ML-r²SCAN+rVV10 with HSE06 band edges gives Br(Se) in AgGaP2Se6 in P-31c (remark: further charges may be stable) a (0/+) defect level above the top of the valence band of 0.87 eV.
an ML model of a dielectric-dependent hybrid with spin–orbit coupling gives AgNbO3/LaGaxSc1−xO3 (x = 0.5) on a (001) SrZrO3 substrate (remark: this method failed a lab check) a VBO (first layer relative to the second layer) of 0.84 eV.
ML-r²SCAN+rVV10 with HSE06 band edges predicts that Ge on Al's site in CdAlAsSe in R3m (remark: further charges may be stable) has a (0/+) defect level above the top of the valence band of 1.75 eV.
ML-r²SCAN+rVV10 with HSE06 band edges gives single-layer antimonene contacted by PdBi2 (remark: this method failed a lab check) a Φ_Bn of 0.55 eV.
ML-HSE06 gives RbNbAsPO8 in Pmm2 an estimated E_g of 4.44 eV.
ML-HSE06 gives a-Mg12As5Sb83 (at.%) (remark: a learned potential made the glass) an estimated bandgap without tail states of 1.41 eV.
ML-r²SCAN+rVV10 predicts that Nb4Cu5Rh6O30 in P42/mnm has an estimated E_g of 0.00 eV.
ML-r²SCAN with HSE06 band edges predicts that Mo(N) in Na4MgMoN4 in I222 (remark: further charges may be stable) has a (0/+) defect level above the top of the valence band of 2.20 eV.
ML-r²SCAN+U gives MnAlZrO5 in Cmc21 a CBM effective mass of 3.2 m₀.
ML-r2SCAN gives Si6SnPb3O16 in Cm a static relative permittivity of 13.9.
ML-r²SCAN+rVV10 predicts that BeGa2GeN4 in I-42m has an incompressibility of 205 GPa.
ML-r2SCAN gives MgCdSiGeP4 in P-1 an incompressibility of 75 GPa.
ML-DD-RSH-CAM gives Mn(Sn) in Rb2Sn(H2P2O7)2·2H2O in P-1 (remark: further charges may be stable) a (0/+) defect level above the top of the valence band of 1.62 eV.
ML-r²SCAN+rVV10 gives C18H26CuN4Te4 in P-1 a CBM effective mass of 8.8 m₀.
ML-r2SCAN predicts that FeCo6Ru2Rh3 in P2/m has an incompressibility of 219 GPa.
ML-r2SCAN predicts that AgBiSeS in I-4m2 (remark: without LO-TO splitting) has a highest optical phonon frequency at Γ of 218 1/cm.
ML-r²SCAN+U predicts that KMoReO7 in Cmc21 has an incompressibility of 32.6 GPa.
ML-r²SCAN+rVV10 gives Rb2TeCl6(110)/InAs(110), lattice match 2 (remark: this method failed a lab check) a work of separation of 0.31 J/m².
ML-r²SCAN, quasi-harmonic to first order predicts that Nb2PC MAX phase has a r2SCAN-calculated average linear thermal expansivity at room temperature of 6.1 ppm/°C.
ML-r²SCAN with HSE06's shift predicts that amorphous S70La30 oxide (remark: a learned potential made the glass; this method failed a lab check) has an estimated optical band gap (Tauc) of 6.35 eV.
ML-HSE06 with spin–orbit coupling gives In0.125Al0.875As0.25Sb0.75/Zn0.5625Cd0.25Mg0.1875Se on GaSb(001) (remark: this method failed a lab check) a VBO (first layer relative to the second layer) of 1.07 eV.
ML-HSE06 with spin–orbit coupling gives AlxGa1−xAs (x = 0.125)/In0.875Al0.125As0.375P0.625 on a (001) GaAs substrate (remark: this method failed a lab check) a CBO (second layer relative to the first layer) of -0.22 eV.
ML-r²SCAN+rVV10 gives Sc2PtSi(102) surface in P4/mmm an electron work function of 3.80 eV.
ML-r²SCAN+rVV10 gives PtSBr2 in P-1 a CBM effective mass of 0.78 m₀.